| Crystal | Symmetry | Theory | Plasma frequency ω_p [eV] |
|---|---|---|---|
| Li3GaH | Pm-3m | ML-r²SCAN | 6.18 |